Machine-learning estimates for materials that may not exist (not calculations):

With ML-HSE, we obtain for Li on Ca's site in Ca3Y2Si3O12 (space group Ia-3d) (remark: further charges may be stable) an acceptor ionization energy (0/-) of 0.8 eV.